Surrogate-model predictions for known or invented materials.

formula, space group, functional, remark, result
CdTe/Hg0.6875Mg0.3125Te interface grown on MgTe(001), -, ML-HSE06 + spin-orbit coupling, this method failed a lab check, electron barrier from the first layer into the second -0.57 eV
monoclinic Sr2LaBiH10C20O8, No. 11, ML-r2SCAN+rVV10, -, electron effective mass 1.60 electron masses
LaSc0.75Lu0.25O3/BaZrO3 interface grown on PbHf0.25Sn0.75O3(001), -, an ML model of a dielectric-dependent hybrid + spin-orbit coupling, this method failed a lab check, electron barrier from the first layer into the second -1.48 eV
tetragonal MgRu4Sn6, No. 121, ML-r²SCAN, -, bulk modulus 125 GPa